Predictions of a model fitted to DFT (not simulated directly):

ML-r2SCAN with HSE06's shift run on melt-quenched amorphous Al₂O₃/In₂O₃-doped ZnO (7.8 mol% Al₂O₃ and 3.3 mol% In₂O₃) (remark: a learned potential made the glass; this method failed a lab check) finished: n(633 nm) = 1.984